To the reader: each result here is what a machine-learned model estimates the named functional would give, not a calculation or measurement. Some random noise has been added.

The ML-estimated r2SCAN interface segregation energy (referenced to the dopant inside the semiconductor, negative if the best interface site attracts it) for the W interstitial placed at the LaGe (relaxed from COD 7222537)-on-SiGe(001) interface (remark: an idealized interface) is about -1.90 eV.
ML-estimated HSE06 predicts the binding energy (cost of moving the two defects far apart, all species neutral) for an extra Ta atom between lattice sites trapped at an empty Ce lattice site in CeO2 to be 8.74 eV.
System: interstitial Fe next to an interstitial Pt atom in MgO; functional: ML-estimated HSE06; neutral-state binding energy: 3.63 eV.
The work of separation after relaxation obtained with ML-estimated r2SCAN for WSi-ended W5Si3(110) (W5Si3 structure) covered first with 0.17 ML of S and then with CoAl(110) (remark: not checked against measurements) is 2.2 J/m².
The short answer is that the ML-estimated HSE06 pair stabilization energy (energy saved by combining two neutral defects into a neutral complex) for the nearest-neighbour pair of an interstitial Ru atom and Al at a site normally held by Si in SiGe, ordered as zinc blende (the real alloy is random) is 1.62 eV.
ML-estimated HSE06 predicts the binding energy (neutral pair relative to its separate neutral parts, positive if bound) for one Cr atom in place of a host N atom in the first coordination shell of interstitial Al in Si2N2O to be 3.4 eV.
The ML-estimated HSE06 defect binding energy (pair and separate parts all uncharged, positive means bound) for Hf on a host lattice site paired with substitutional Li at nearest-neighbour distance in Si is about 2.56 eV.
The ML-estimated r2SCAN data give the dopant segregation energy (best interface site relative to the semiconductor interior, negative if the interface is preferred) for an interstitial B atom at the NiGe/Si(111) interface (remark: an idealized interface) as -3.2 eV.
